Predictions of a model fitted to DFT for known or invented materials:

Crystal; Space group; Theory; Remark; Magnetic moment [Bohr magnetons per atom]
TlRuPr4; F-43m, cubic; ML-r2SCAN; 4f moments left out; 0.000